# Values estimated by a neural network for materials that may not exist (not simulated directly)

RbRhGa3 (Pm-3m) / ML-r2SCAN / formation energy from the elements: -0.34 eV atom⁻¹
TaVW4 (P4/mmm) / ML-r2SCAN / ħω_p: 6.40 eV
film of MnAl on amorphous ZrO2, interfacial oxygen 4.5 nm⁻² / ML-r2SCAN (remark: a learned potential made the glass; this method failed a lab check) / WF_eff: 3.86 eV
1L SnSe/graphite / ML-r²SCAN+rVV10 with HSE06 band edges (remark: this method failed a lab check) / Schottky barrier to the conduction band: 1.34 eV
SnO2(110)/AlF3(10-14) / ML-r²SCAN+rVV10 with HSE06 band edges / valence band offset ΔEv (positive if lower in AlF3): 3.04 eV
CaLa2In6 (P6/mmm) / ML-r2SCAN / estimated Eg: 0.00 eV
Li2ScGaSe4 (I-4) / ML-r²SCAN+rVV10 (remark: without LO-TO splitting) / maximum zone-center phonon frequency (no LO-TO splitting): 343 cm-1
amorphous 81HfO2-19Nb2O5 (mol%) / ML-r²SCAN with HSE06's shift (remark: a learned potential made the glass; this method failed a lab check) / estimated Tauc gap: 4.34 eV
amorphous 32.4La2O3-62.1SiO2-5.5Al2O3 (mol%) / ML-r²SCAN+rVV10 (remark: a learned potential made the glass) / energy of formation: -3.43 eV atom⁻¹
Ba2CaSnTe4 (P2/m) / ML-r²SCAN and r²SCAN+rVV10 / εs: 27.2
TiHg2 (P6/mmm) / ML-r2SCAN / ħω_p: 3.77 eV
PtCoO2 in contact with AlSb(110) / ML-r2SCAN / specific interfacial energy: -3.88 J m-2
Tm2HfN3 (010) (Immm) / ML-PBEsol / E_vac − EF: 1.81 eV
face-centered cubic Ag, Sn at infinite dilution / ML-r2SCAN / dissolution energy from the elemental solute: 0.04 eV
Ba6SnNb4O18 (R-3m) / ML-r²SCAN+rVV10 / hole mass: 3.9 m_e
LuSe2 (100) (P21/c), from the bulk band edges / ML-r²SCAN+rVV10 / ionisation energy: 5.57 eV
Al6Ge5 (R-3c) / ML-r2SCAN / high-frequency dielectric constant ε∞ (r2SCAN): 28.6
Na2MnF5 (P1) / ML-r²SCAN+U / compression modulus: 40.1 GPa
amorphous 82.4ZrO2-11.8Na2O-5.9La2O3 (mol%) / ML-r²SCAN with HSE06's shift (remark: a learned potential made the glass; this method failed a lab check) / estimated Tauc gap: 5.23 eV
Au(001) in contact with LiF(001) / ML-r²SCAN+rVV10 with HSE06 band edges / Schottky barrier to the conduction band: 6.55 eV
NbRu3N (111) (Pm-3m) / ML-r²SCAN+rVV10 / surface energy σ: 2.57 J m-2
Ir(111) on Ta2O5(100) (B-type pentoxide structure) / ML-r²SCAN+rVV10 with HSE06 band edges / Schottky barrier to the conduction band: 1.32 eV
Ca4TiSi3Te9S3 (Pnma) / ML-r²SCAN+rVV10 / hole mass: 1.01 m_e
WPtBe4 (211) (F-43m) / ML-r2SCAN / E_vac − EF: 4.64 eV
CuMg2V2O8 (P21/c) / ML-HSE06, on the structure from r²SCAN+U / ε_inf: 3.79
K3Lu2Mg18ScS24 (P-1), K vacancy migration, ion charge: 1, path: the easiest / ML-HSE06 on a learned potential's paths / diffusion barrier: 0.93 eV
LaMnSiO5 (C2/c) / ML-r²SCAN, with HSE06's ε∞ / εs: 15.9
amorphous 67.5TiO2-25.2In2O3-7.3La2O3 (mol%) / ML-r²SCAN with HSE06's shift (remark: a learned potential made the glass; this method failed a lab check) / estimated Tauc gap: 4.07 eV
NiPS3 (2L) / ML-r²SCAN+rVV10 (remark: this method failed a lab check) / work of separation W_sep: 0.276 J m-2
LiMnI3 (C2/m) / ML-r²SCAN+U+rVV10 / estimated Eg: 3.43 eV
Ge2Si (P43212) / ML-r²SCANh (remark: without LO-TO splitting) / maximum zone-center phonon frequency (no LO-TO splitting): 416 cm-1
Nb3Tc (Immm), interchange of one Nb atom and one Tc atom, charge: 0 / ML-r2SCAN / E_f (close antisite pair): 0.35 eV